# Estimates from a network trained on simulations for real and hypothetical materials (not calculations)

CdZn$_{3}$Se$_{4}$ (No. 215), cadmium-site indium | ML-r2SCAN with HSE06 band edges (remark: further charges may be stable) | transition level above valence band (+1/0) 2.10 eV
BaLaAuSeS2 (Cmcm), Mg on La's site | ML-r2SCAN+rVV10 with HSE06 band edges (remark: further charges may be stable) | transition level above valence band (+1/0) 0.26 eV
LiAlC (No. 186), aluminum-site titanium | ML-hybrid DFT (HSE06) (remark: further charges may be stable) | transition level above valence band (+1/0) 1.76 eV
Sc$_{2}$Si$_{2}$O$_{7}$ (No. 12), scandium-site hafnium | ML-DD-RSH-CAM (remark: further charges may be stable) | transition level above valence band (+1/0) 7.03 eV
SrTeSe$_{2}$ (No. 6), lithium in an interstitial position | ML-r2SCAN+rVV10 with HSE06 band edges (remark: further charges may be stable) | transition level above valence band (+1/0) 0.99 eV
Tm6UO12 (R-3), interstitial H | ML-DD-RSH-CAM (remark: further charges may be stable; 4f levels left out) | transition level above valence band (+1/0) 3.05 eV
TiSnO$_{4}$ (No. 109), hydrogen in an interstitial position | ML-DD-RSH-CAM (remark: further charges may be stable) | transition level above valence band (+1/0) 3.69 eV
Ag$_{2}$O$_{3}$ (No. 43), silver-site samarium | ML-DD-RSH-CAM (remark: further charges may be stable; 4f levels left out) | transition level above valence band (+1/0) 1.08 eV
AgIn2PSe2 (I-4m2), Se on P's site | ML-hybrid DFT (HSE06) (remark: further charges may be stable) | transition level above valence band (+1/0) 0.86 eV
TiO$_{2}$ (No. 14), interstitial oxygen | ML-DD-RSH-CAM (remark: further charges may be stable) | transition level above valence band (+1/0) 1.61 eV
C10H18N2O8Cd (P21/c), H vacancy | ML-hybrid DFT (HSE06) (remark: further charges may be stable) | transition level above valence band (+1/0) 1.24 eV
Mg$_{2}$P$_{2}$O$_{7}$ (No. 12), oxygen-site nitrogen | ML-r2SCAN with HSE06 band edges (remark: further charges may be stable) | transition level above valence band (+1/0) 0.33 eV
Cu2CdGeTe2S2 (C2), Sb on Ge's site | ML-r2SCAN with HSE06 band edges (remark: further charges may be stable) | transition level above valence band (+1/0) 0.61 eV
SrCuScSe$_{2}$S (No. 63), selenium vacancy defect | ML-r2SCAN with HSE06 band edges (remark: further charges may be stable) | transition level above valence band (+1/0) 1.17 eV
tetragonal Cd4TeSeS2 (I-42m, no. 121), In incorporated on the Cd sublattice (In_Cd) | ML-r2SCAN+rVV10 with HSE06 band edges (remark: further charges may be stable) | transition level above valence band (+1/0) 1.59 eV
ZrS$_{2}$ (No. 166), sulfur-site fluorine | ML-r2SCAN+rVV10 with HSE06 band edges (remark: further charges may be stable) | transition level above valence band (+1/0) 1.61 eV
Bi$_{2}$O$_{2}$ICl (No. 51), interstitial oxygen | ML-r2SCAN with HSE06 band edges (remark: further charges may be stable) | transition level above valence band (+1/0) 0.44 eV
Mg2ZnSe3O12 (Cmcm), N on O's site | ML-r2SCAN with HSE06 band edges (remark: further charges may be stable) | transition level above valence band (+1/0) 1.57 eV
BP (No. 186), boron-site silicon | ML-r2SCAN+rVV10 with HSE06 band edges (remark: further charges may be stable) | transition level above valence band (+1/0) 1.63 eV
BaAsTe$_{3}$ (No. 14), tellurium vacancy defect | ML-r2SCAN+rVV10 with HSE06 band edges (remark: further charges may be stable) | transition level above valence band (+1/0) 0.07 eV
Tl$_{2}$TeO$_{3}$ (No. 14), tellurium-site antimony | ML-r2SCAN+rVV10 with HSE06 band edges (remark: further charges may be stable) | transition level above valence band (+1/0) 0.91 eV
AlN (No. 186), aluminum-site vanadium | ML-hybrid DFT (HSE06) (remark: further charges may be stable) | transition level above valence band (+1/0) 2.32 eV
Cu$_{2}$Ga$_{2}$Te$_{3}$S (No. 5), copper-site magnesium | ML-DD-RSH-CAM (remark: further charges may be stable) | transition level above valence band (+1/0) 1.68 eV
Mg2BrCl3 (R-3m), O on Br's site | ML-r2SCAN+rVV10 with HSE06 band edges (remark: further charges may be stable) | transition level above valence band (+1/0) 1.00 eV
Cs$_{2}$AuBi (No. 63), gold-site barium | ML-r2SCAN+rVV10 with HSE06 band edges (remark: further charges may be stable) | transition level above valence band (+1/0) 1.22 eV
PoO$_{2}$ (No. 225), sodium in an interstitial position | ML-r2SCAN with HSE06 band edges (remark: further charges may be stable) | transition level above valence band (+1/0) 2.53 eV
Ba$_{15}$ScAl$_{13}$P$_{26}$ (No. 12), phosphorus vacancy defect | ML-r2SCAN with HSE06 band edges (remark: further charges may be stable) | transition level above valence band (+1/0) 0.94 eV
CdInAlO$_{4}$ (No. 63), cadmium-site cobalt | ML-hybrid DFT (HSE06) (remark: further charges may be stable) | transition level above valence band (+1/0) 0.86 eV
CaZnSe$_{2}$ (No. 33), selenium antisite on the calcium site | ML-hybrid DFT (HSE06) (remark: further charges may be stable) | transition level above valence band (+1/0) 0.69 eV
CdZnGe2P4 (I-4), C on P's site | ML-r2SCAN with HSE06 band edges (remark: further charges may be stable) | transition level above valence band (+1/0) 0.01 eV
Li$_{2}$Nb$_{4}$O$_{11}$ (No. 167), lithium-site magnesium | ML-hybrid DFT (HSE06) (remark: further charges may be stable) | transition level above valence band (+1/0) 4.16 eV